ML estimates for real and hypothetical materials (not calculations)

* amorphous SiO2/HfO2 with an oxide layer of 75% Y and 25% Nb: ML-DFT-r2SCAN (remark: a learned potential made the glass; this method failed a lab check; the HfO2 is largely crystalline) threshold-voltage change (ΔV_TH) -0.284 V